Surrogate-model predictions

Crystal & Theory & Remark & Work of separation [J/m²] \\
\hline
TaMoN (001) [P4/nmm] on a CoB (110) [Pnma] substrate & ML-estimated r²SCAN+rVV10 & - & 2.4 \\
NiSb (10-10) [P6$_3$/mmc] on a V$_2$AlC (0001) [P6$_3$/mmc] substrate & ML-estimated r²SCAN+rVV10 & - & 3 \\
Cu (100) [Fm-3m] on a Cr$_3$C$_2$ (101) [Pnma] substrate & ML-estimated r²SCAN+rVV10 & - & 3.4 \\
Pnma ZrGe(001) on Pbam Y4C5(010) & ML-estimated r²SCAN+rVV10 & - & 2.6 \\
Sc(0001) on K-ended KMgF3(001) (cubic perovskite structure) & ML-estimated r²SCAN+rVV10 & this method failed a lab check: a work of adhesion's change between two substrates & 0.6 \\
Ac (111) [Fm-3m] on a Mo$_3$Te$_4$ (01-12) [R-3] substrate & ML-estimated r²SCAN+rVV10 & - & 1.7 \\
GaTe (20-1) [C2/m] on a Ba$_3$P$_4$ (110) [Fdd2] substrate & ML-estimated r²SCAN+rVV10 & - & 0.4 \\
ErMg (110) [Pm-3m] on a CuGaS$_2$ (101) [I-42d] substrate & ML-estimated r²SCAN+rVV10 & this method failed a lab check: work of separation & 2.4 \\